Estimated by a model fitted to DFT

estimated r²SCAN+rVV10 gives hexagonal Co(0001) on top of KLaO₂(10-14) (remark: this method failed a lab check: work of separation) a separation work of 0.69 J m⁻².

estimated r²SCAN+rVV10 gives RuAl(100) on top of Ag(111) a separation work of 2.99 J m⁻².

estimated r²SCAN+rVV10 predicts that Li₂AgSb(110) on top of NiF₂(110) has a separation work of 1.21 J m⁻².

estimated r²SCAN+rVV10 gives LiPb(11-20) on top of ZrSi₂(021) a separation work of 1.22 J m⁻².